Output of a DFT surrogate for possibly hypothetical materials (not first-principles results)

formula, space group, theory, cohesive energy [eV/atom]
W4Cu2InSc8, "P63/mcm, hexagonal", ML-r2SCAN, 5.00